Surrogate-model predictions

| formula | method | remark | work of separation [J/m2] |
|---|---|---|---|
| TiGa3(001) (I4/mmm) deposited on Li3N(10-10) (P6/mmm) | surrogate r2SCAN+rVV10 | this method failed a lab check: work of separation | 1.98 |